* a-Hf–B–O (22.4 at.% Hf, 13.1 at.% B and 64.5 at.% O): ML-r²SCAN with HSE06's shift (remark: a learned potential made the glass; this method failed a lab check) index of refraction (n) for 633 nm light 1.926
* In2MgTeS6 (C2/c, #15): ML-r²SCAN estimated lowest direct energy gap with spin–orbit effects 1.72 eV
* AgMg(110) coating on platinum silicide (210): ML-r²SCAN+rVV10 equilibrium interface separation d_eq 1.79 Å
* YBiSe3 (R3m): ML-r²SCAN+rVV10 and r²SCAN maximum shear piezoelectric coefficient d 29.6 pC/N
* GaAcSrO4 (Pca2_1, #29): ML-r²SCAN energy of the next conduction band above the lowest one 0.70 eV
* Au2Co2Pd3 (R-3m, #166): ML-r²SCAN d ln M/d ln V 0.22
* Mn3Li8Si4O15 (C2, #5): ML-r²SCAN+U energy difference from the first conduction band to the next with the same spin 1.10 eV
* Sc2CoO4 (Fd-3m, #227), (110) face: ML-r²SCAN+U estimated E_g,surf 2.43 eV